Estimates, from a fitted model

Columns: ML-estimated Young's modulus [GPa]; ML-estimated thermal conductivity λ [W/m·K]; ML-estimated melting point [K]; ML-estimated atomic volume [Å³]; ML-estimated maximum zone-centre phonon frequency [cm-1]
Ag₀.₉₁Au₀.₀₉: 92, 296, 1194, 17.01, 167
Yb0.98Sc1.02Si2O7 [C2/m]: 200, 5.1, 2172, 12.03, 1092
cubic Ti₀.₉₇Pt₀.₀₃Mn₂ [Fd3̄m]: 216, 10.3, 1691, 13.23, 353
Hf₁₁Si₃O₂₈: 235, 4.00, 2279, 10.84, 884
Fe0.9Si2Ir0.1: 284, 10.3, 1576, 12.63, 503
TiIrBiAl [Fm-3m]: 112, 3.24, 1563, 18.45, 320
CaGd₂Ga₂O₇: 160, 2.46, 1912, 12.71, 727
Pt₀.₆Ni₀.₄: 228, 74, 1720, 13.56, 235
Ti₀.₄Zr₀.₆B₂: 539, 104, 3375, 9.51, 831
Ce3Pt2B2N3: 185, 6.1, 2027, 14.65, 939
niobium monofluoride: 124, 25.3, 1394, 14.62, 340
Zr₇Ta₃C₇N₃: 448, 25.4, 3233, 12.17, 675
N₃O₁₃P₃Si₃Zn₄: 118, 2.98, 1459, 12.19, 1332
SCuSb: 67, 2.63, 899, 22.1, 329
Ge₅Ni₃Ce₂: 142, 10.0, 1427, 17.38, 270
Ti₀.₀₉Ta₀.₉₁C: 521, 36.9, 3771, 10.96, 684
LiSbTe₀.₁O₂.₉: 157, 3.90, 1364, 11.20, 765
orthorhombic Ti₂C₃ [Cmcm]: 361, 29.3, 2393, 9.94, 965
NbCu2 [Fd-3m]: 204, 45.5, 1419, 13.62, 270
Ti₀.₃₆Ta₀.₄₂₁₄Nb₀.₀₀₈₆V₀.₂₁C: 503, 18.9, 3047, 10.49, 725
Sm₄FeGa₁₁.₄₇Ge₀.₅₃: 122, 15.4, 1277, 19.00, 247
Ru₅Ge₃: 225, 5.1, 1732, 14.00, 315
Si₀.₈₄Ge₀.₁₆C: 435, 124, 2565, 10.57, 904
B₆Sb: 349, 47.7, 2145, 10.14, 1037
Ga6P: 90, 16.7, 544, 20.3, 328
B₄N: 488, 95, 2244, 7.24, 1304
CdTiNi₂Sb₂: 121, 3.02, 1230, 18.49, 258
cubic Ag₀.₉₈Te₀.₀₂ [Fm3̄m]: 80, 224, 1208, 17.41, 170
EuY2Zr2Te8: 59, 0.75, 1555, 30.7, 208
SrAg₄P₂: 71, 10.3, 1146, 19.63, 265
PrCo₉B₀.₀₈Ga₃.₉₂: 158, 9.7, 1461, 13.25, 333
Ti₃Si₀.₆Ge₀.₄C₂: 321, 32.5, 2456, 12.08, 682